ML-r²SCAN predicts that pentafluorophenylsilver (space group Cmcm, orthorhombic) has an ion-clamped dielectric constant (r²SCAN) of 2.9.
ML-HSE gives Rb3InP2 (space group Ibam) a high-frequency dielectric constant ε∞ of 5.6.
ML-r²SCAN gives ScO2 (space group C2/m) a high-frequency dielectric constant ε∞ of 4.4.
ML-r²SCAN and HSE06 gives NaBiP2Se6 (space group Pna21, orthorhombic) a high-frequency dielectric constant ε∞ of 7.0.